Output of a DFT surrogate for known or invented materials

Calculations on melt-quenched amorphous Ti0.53Al0.37Ca0.1O0.894N0.548 with ML-r2SCAN+rVV10 (remark: a learned potential made the glass) yield an energy of formation of -2.57 eV atom⁻¹.